Surrogate-model predictions

tetragonal TaO2 (100)/fcc Ni (100) junction by surrogate r2SCAN+rVV10 → ideal work of separation (W_sep) 2.21 J m⁻²
cubic ThN (100)/orthorhombic ZnSiN2 (010) junction by surrogate r2SCAN+rVV10 (remark: this method failed a lab check: work of separation) → ideal work of separation (W_sep) 2.89 J m⁻²
cubic AgCl (100)/monoclinic Ga2Se3 (010) junction by surrogate r2SCAN+rVV10 → ideal work of separation (W_sep) 0.68 J m⁻²
I4/mmm MoSi2(101) on R-3m RbLuSe2(10-14) by surrogate r2SCAN+rVV10 (remark: this method failed a lab check: work of separation) → ideal work of separation (W_sep) 0.76 J m⁻²